According to ML-DFT-r2SCAN, MnOsRuO6(111) [C2/m, #12] has a surface energy of 1.2 J/m².
At the ML-r²SCAN+rVV10 level, PrRhIn4(012) [Pmma, #51] shows a surface energy of 1.1 J/m².
At the ML-DFT-r2SCAN level, the (001) surface of Ag3BiSb2Se6 [P-1] shows a surface energy of 0.2 J/m².
According to ML-DFT-r2SCAN, LiZnSc5V2N8(001) [P2/m, #10] has a surface energy of 0.8 J/m².
According to ML-DFT-r2SCAN, the (100) surface of Sc7AsPd8Bi8 [F-43m] has a surface energy of 1.0 J/m².
According to ML-r²SCAN+rVV10, the (001) surface of InN13O12 [P-421m] has a surface energy of 0.2 J/m².
According to ML-DFT-r2SCAN, the (100) surface of Ca3Rh2Ga2 [Pbcm] has a surface energy of 0.9 J/m².
According to ML-DFT-r2SCAN, Ga3In3Bi4(110) [Im-3m, #229] has a surface energy of 0.3 J/m².
At the ML-DFT-r2SCAN level, InSbCo(211) [Imma, #74] shows a surface energy of 0.7 J/m².
At the ML-DFT-r2SCAN level, Cu5Al(10-10) [P-62m, #189] shows a surface energy of 1.6 J/m².
At the ML-DFT-r2SCAN level, ScCo2B4(100) [Immm, #71] shows a surface energy of 2.9 J/m².
According to ML-DFT-r2SCAN, the (211) surface of Sr2Ti5O12 [P-1] has a surface energy of 0.8 J/m².